Estimates, from a fitted model

Each compound, then its ML-estimated total thermal conductivity [W m⁻¹ K⁻¹]
OSTi = 4.6
NaAg9Te5 = 0.22
Rb6CuGe2O8 = 1.2
Zr3Ni4Cl4 = 4.6
Cl11Cs2RbSn4 = 0.45
Sr4LaSb12 = 2.8
K2Ni3Se4 = 1.9
CuAs2Se4O8F12 = 1.4
NiSiTe3 = 1.8
Ag3Te3Tl = 2.7
TiRuSb = 12
TmBSe3 = 1.8
I-42d KGa2AgO4 = 2.4
MgGeP2 (magnesium germanium diphosphide) = 21
Mg3SiO = 3.1
Eu2Si4O11 = 4.9
K2ZnSnSe4 = 0.9
NiSnS = 2.8
Te2As2Se = 1.1
F-43m ScPPt = 5.7
Zr0.71Ti0.29CoSb = 12
In2Sn2O7 = 4.4
Pr2Ti2O7 (praseodymium dititanate) = 1.8
Na3Ru2S4 = 2.5
Cu3NbS3.81Se0.19 = 3.5
NdSb2S4I = 0.73
Rb4FeI6 = 0.60
P63/mcm Mn1.5Ni3.5Ge3 = 11
Hg2H3Cl = 1.3
Lu4MgS7 = 2.6
Ba3Mn2F14 = 1.7
I-4 Ag2AlCoS4 = 1.0